tetragonal ordered Ca$_{0.8}$Sr$_{0.2}$S in I4/mmm by ML-r2SCAN with spin–orbit coupling => conduction-band spin-splitting coefficient α 0.0000 eV Å
Tl2ZnInBr6Cl in C2/m by ML-r2SCAN with spin–orbit coupling => conduction-band spin-splitting coefficient α 0.0000 eV Å